{"formula": "orthorhombic Na₃PS₄ (sodium thiophosphate)", "sg": "Pnma, #62", "xc": "ML-r2SCAN", "shear modulus of elasticity [GPa]": 11.8}
{"formula": "orthorhombic SrSbCuS₃", "sg": "Cmcm, #63", "xc": "ML-r2SCAN", "mh* [mₑ]": 1.67}
{"formula": "monoclinic Gd₂YSi₆Tc₄Mo₄", "sg": "Pc, #7", "xc": "ML-PBEsol", "intrinsic resistivity at 300 K [μΩ cm]": 110}
{"formula": "Pb(001)–BiOCl(001) interface", "xc": "ML-r2SCAN+rVV10 with HSE06 band edges", "n-type Schottky barrier height [eV]": -0.15}
{"formula": "AgGeSeS2", "sg": "C2/m", "xc": "ML-r2SCAN+rVV10", "shear modulus of elasticity [GPa]": 12.4}
{"formula": "a-Al₂O₃–crystalline Au₃Cu interface, with 7 O/nm² at the interface", "xc": "ML-r2SCAN", "remark": "a learned potential made the glass; this method failed a lab check", "gate electrode EWF [eV]": 6.49}
{"formula": "monoclinic Na₂HfO₃ (sodium hafnate)", "sg": "C2/c, #15", "xc": "ML-HSE06", "estimated band-gap energy [eV]": 6.07}
{"formula": "triclinic Ta₃InCu₃Au₅", "sg": "P1̄, #2", "xc": "ML-r2SCAN", "intraband plasma frequency [eV]": 3.48}
{"formula": "orthorhombic RuOs₂O₆", "sg": "Pbcn, #60", "case": "(011)-oriented surface", "xc": "ML-r2SCAN", "WF [eV]": 5.21}
{"formula": "tetragonal MgBeTe₂", "sg": "I4̄2d, #122", "xc": "ML-HSEsol", "electronic contribution to the dielectric constant": 5.97}
{"formula": "Ga7CeSi8N28", "sg": "P1", "xc": "ML-HSE06", "estimated band-gap energy [eV]": 3.05}
{"formula": "monoclinic ordered Ac₂Se₁.₅S₁.₅", "sg": "P2₁, #4", "xc": "ML-r2SCAN", "shear modulus of elasticity [GPa]": 28.9}
{"formula": "orthorhombic Hg₂BeTe₃", "sg": "Cmc2₁, #36", "case": "Hᵢ, in the growth that favours it most", "xc": "ML-r2SCAN+rVV10 with HSE06 band edges", "remark": "further charges may be stable", "formation energy with the Fermi level at midgap [eV]": 1.75}
{"formula": "AlGaN₂(0001̄)–ScSi interface", "xc": "ML-r2SCAN", "interface energy [J m-2]": -0.29}
{"formula": "Ge(110)–LaIr₂ interface", "xc": "ML-r2SCAN with HSE06 band edges", "remark": "this method failed a lab check", "n-type Schottky barrier height [eV]": 0.56}
{"formula": "rhombohedral Y₃HfFe₈", "sg": "R3m, #160", "case": "Hf–Fe exchange defect, charge: 0", "xc": "ML-r2SCAN", "energy cost of swapping two nearby atoms [eV]": 0.82}
{"formula": "orthorhombic SiSeS", "sg": "Cmmm, #65", "case": "N(Se)", "xc": "ML-r2SCAN+rVV10 with HSE06 band edges", "remark": "further charges may be stable", "charge-state transition level (−1/0) referenced to the VBM [eV]": 0.97}
{"formula": "arsenic in copper at 450 K", "xc": "ML-r2SCAN", "GB segregation free energy [eV]": -0.63}
{"formula": "Sc3AsS3", "sg": "R3c", "case": "(01-12) surface", "xc": "ML-r2SCAN", "surface energy per unit area [J m-2]": 0.69}
{"formula": "amorphous Si89Fe11 oxynitride with 50% N", "xc": "ML-r2SCAN+rVV10", "remark": "a learned potential made the glass", "E-modulus [GPa]": 159}
{"formula": "Sc4ZnPt5", "sg": "P4/mmm", "xc": "ML-r2SCAN", "estimated band-gap energy [eV]": 0.00}
{"formula": "cubic HfAl₂", "sg": "Fd3̄m, #227", "case": "(111)-oriented surface", "xc": "ML-PBEsol", "WF [eV]": 4.24}
{"formula": "cubic NaLi₃N", "sg": "Fd3̄m, #227", "case": "(310)-oriented surface", "xc": "an ML model of the study of adsorption in HSE06 (starting from r2SCAN's structures)", "ΔE_O* (HSE06) [eV]": -1.37}
{"formula": "amorphous As75Ga25 oxide", "xc": "ML-r2SCAN", "remark": "a learned potential made the glass", "static dielectric constant ε0": 8.2}